Surrogate-model predictions

1. TaC (Fm-3m), Au migration by the vacancy mechanism, rock-salt, on Ta's site, paired with a vacancy of Ta: surrogate r²SCAN migration barrier 4.49 eV
2. rutile titanium dioxide (P42/mnm), interstitial Zn diffusion, charge state 0: ML-r²SCAN migration barrier 0.63 eV
3. wurtzite AlN (P63mc), Mn on Al's site next to Si on Al's site: estimated HSE binding energy (Mn_Al[1-] + Si_Al[1+] ⇌ (Mn_Al-Si_Al)[0], positive = bound) 0.67 eV
4. cubic diamond (carbon), substitutional As dopant next to a N interstitial defect (As_C–N_i): ML-estimated HSE (remark: shallow levels aren't counted) charge-state transition level (1+/0) under the CBM 3.51 eV
5. θ-alumina (C2/m), interstitial W diffusion, charge state +1: ML-predicted r²SCAN migration barrier 0.84 eV
6. molybdenite (molybdenum disulfide) (P63/mmc), In replacing Mo next to a H interstitial defect (In_Mo–H_i): ML-predicted HSE binding energy (neutral defects, positive = bound) 1.66 eV
7. zinc-blende aluminum arsenide, Be replacing Al next to Nb replacing Al (BeAl–NbAl): surrogate HSE binding energy (Be_Al[1-] + Nb_Al[0] ⇌ (Be_Al-Nb_Al)[1-], positive = bound) 0.09 eV
8. diamond-cubic silicon (Fd-3m), interstitial Hf diffusion, charge state +2: ML-HSE migration barrier 2 eV
9. tetragonal rutile tin dioxide, Ga replacing O next to Si replacing Sn (GaO–SiSn): ML-HSE (remark: shallow levels aren't counted) charge-state transition level (5+/3+) referenced to the VBM 1.1 eV
10. rock-salt zirconium nitride (Fm-3m), diffusion of the Nb_Zr-V_Zr complex: ML-estimated r²SCAN migration barrier 4.47 eV
11. β-gallium oxide, O vacancy next to a Ga interstitial (V_O–Ga_i): ML-estimated HSE (remark: shallow levels aren't counted) charge-state transition level (3+/1+) referenced to the VBM 3.56 eV
12. baddeleyite-type hafnium oxide, Lu replacing Hf next to a N interstitial defect (Lu_Hf–N_i): ML-estimated HSE binding energy (neutral defects, positive = bound) 2.58 eV